Crystal; Space group; System; Theory; Result
Y10In2Ir3Pt3; P63/mcm; -; ML-r²SCAN; intensity reflection coefficient at 550 nm 49 %
Sr3In2Co3Ni9Pt8; Pc; -; ML-r²SCAN; θ_Debye 291 K
Mg6Zn5In; P2/m; -; ML-r²SCAN; visible light transmittance of a 10 nm film 22 %
I-42d CdGeAs2(110) on P213 ZrOS(110); -; -; ML-r²SCAN+rVV10 with HSE06 band edges; CBO (CdGeAs2 relative to ZrOS) -1.0 eV
Mg4IGa; R-3m; -; ML-r²SCAN; interband ε2 averaged over 800–2500 nm 15
Sr2BiNiO6; P21/c; -; ML-r²SCAN+U; glass limit of κ_lat 1.1 W m-1 K-1
In4SnTe4; Pa-3; neutral v_Te defect, Te-rich growth conditions; ML-r²SCAN+rVV10; net magnetic moment change Δμ 0.0 Bohr magnetons
Cu3GaS4; Pmn21; -; ML-r²SCAN; cell volume per atom 18 Å^3/atom
Y3AgZn2; P4/mmm; -; ML-r²SCAN; θ_Debye 279 K
Sr2CuO2F2; I4/mmm; -; ML-r²SCAN; bandgap pressure coefficient αP 6 meV/GPa
YCoZn; Immm; -; ML-r²SCAN; intensity reflection coefficient at 650 nm 60 %
Rb2Al2Si3S10; Fdd2; -; ML-r²SCAN; vibrational Helmholtz free energy at 298 K 2 meV/atom
AgYMg2Au4; P-1; -; ML-r²SCAN; Im ε_inter at ħω = 1.5 eV 21
La3CdSbS7; P63; -; ML-r²SCAN shifted to the HSE06 gap; Δn (long-wavelength limit) 0.03
LaScO2Se; P4mm; -; ML-HSE; optical refractive index 2.2
BaIr2Cu9; P6/mmm; neutral v_Cu defect, Cu-rich growth conditions; ML-r²SCAN; net magnetic moment change Δμ 0.0 Bohr magnetons